Estimates for ideal, clean interfaces

Q: What does ML-r2SCAN+rVV10 give for the AuSn(10-11)/Nb2B3(010) interface?
A: The W_sep is 3.01 J m⁻².

Task: estimate the ML-r2SCAN+rVV10 result for Ce(111) in contact with TaN-terminated TaN(11−21) (ε-TaN structure) (remark: this method has passed no lab check, and failed one on pairs that react).
Answer: W_sep 3.44 J m⁻²